| formula | symmetry | theory | electron-phonon resistivity at 300 K [μΩ cm] |
|---|---|---|---|
| LaMnCd11 | C2/m | ML-r2SCAN | 39.3 |